AgHoW₂O₈ in C2/c, #15 by ML-DFT-r2SCAN => electron DOS mass mde 4.1 m_e
GeIBr in P3m1 by ML-r2SCAN+rVV10 => electron DOS mass mde 0.65 m_e
K₂AgAlBi₂ in C2/c, #15 by ML-r2SCAN+rVV10 => electron DOS mass mde 0.158 m_e
GeCBr₄Cl₈ in C2/m, #12 by ML-r2SCAN+rVV10 => electron DOS mass mde 2.65 m_e
CsYGeS4 in P21 by ML-r2SCAN+rVV10 => electron DOS mass mde 2.52 m_e
HfCd₄B₃SbO₁₂ in P1̄, #2 by ML-DFT-r2SCAN => electron DOS mass mde 0.79 m_e
Lu₄Si₃Ge₂Te₃S₁₂ in Immm, #71 by ML-DFT-r2SCAN => electron DOS mass mde 1.23 m_e
ScCrTaO₆ in P4₂nm, #102 by ML-r2SCAN+U => electron DOS mass mde 4.8 m_e
TlAu₃S₂ in Ima2, #46 by ML-DFT-r2SCAN => electron DOS mass mde 0.69 m_e
TaSn2Mo2RhO14 in P-1 by ML-r2SCAN+rVV10 => electron DOS mass mde 1.83 m_e
NaPbMoF₆ in P3̄1c, #163 by ML-r2SCAN+U => electron DOS mass mde 0.78 m_e
Th₃In₂Cu₂S₁₀ in P1, #1 by ML-r2SCAN+rVV10 => electron DOS mass mde 1.96 m_e
Si₈H₂₄Cl₄B₂Pb in Cm, #8 by ML-r2SCAN+rVV10 => electron DOS mass mde 2.39 m_e
SrFeAgO6 in P312 by ML-r2SCAN+U => electron DOS mass mde 8.0 m_e
Cr2OF5 in P1 by ML-r2SCAN+U => electron DOS mass mde 8.9 m_e
C11H9ClIn2O4 in P-1 by ML-r2SCAN+rVV10 => electron DOS mass mde 4.4 m_e
PdB₂₆N₂₇ in P1, #1 by ML-r2SCAN+rVV10 => electron DOS mass mde 5.4 m_e
LiI2 in P-1 by ML-r2SCAN+rVV10 => electron DOS mass mde 2.27 m_e
C₁₀H₅TeO₃ in P1̄, #2 by ML-r2SCAN+rVV10 => electron DOS mass mde 4.8 m_e
AgV₃O₈ in C2/m, #12 by ML-DFT-r2SCAN => electron DOS mass mde 2.8 m_e
MgCa2Zr2O7 in Imm2 by ML-DFT-r2SCAN => electron DOS mass mde 1.12 m_e
Na₄Al₃Si₃O₁₂F in P4̄3n, #218 by ML-DFT-r2SCAN => electron DOS mass mde 0.51 m_e
RbK₂Mg₃H₉ in R3̄m, #166 by ML-DFT-r2SCAN => electron DOS mass mde 0.55 m_e
K₃Yb(PO₄)₂ in P3̄m1, #164 by ML-DFT-r2SCAN => electron DOS mass mde 12.7 m_e
BaPF₅ in Pbcm, #57 by ML-DFT-r2SCAN => electron DOS mass mde 2.01 m_e
La₄MnTeS₆ in P6₃mc, #186 by ML-DFT-r2SCAN => electron DOS mass mde 3.0 m_e
Cr₅(AsO₄)₄ in P1̄, #2 by ML-r2SCAN+U => electron DOS mass mde 4.5 m_e
Lu3InS6 in Pnnm by ML-DFT-r2SCAN => electron DOS mass mde 0.84 m_e
Ba2SrTe3 in Immm by ML-DFT-r2SCAN => electron DOS mass mde 0.86 m_e
KCdBr4 in P1 by ML-r2SCAN+U+rVV10 => electron DOS mass mde 8.0 m_e
Gd3Ga2Ru2O11 in P21 by ML-DFT-r2SCAN => electron DOS mass mde 8.5 m_e
Al₂Se₂HCl in Cm, #8 by ML-r2SCAN+rVV10 => electron DOS mass mde 0.81 m_e